Estimates, from a fitted model

ML-estimated fundamental gap [electron volts]
Tb5AlS8.82Se0.18 2.6
PSBr 2.7
Zn0.52Hg0.48S (Pna2_1, orthorhombic) 1.8
Cs4MgBi2Br12 2.6
Ca(BrO3)2 5.4
MoRe0.01Se1.99 1.4
CsInTe1.98S0.02 2.0
As2CrO7Sr 2.7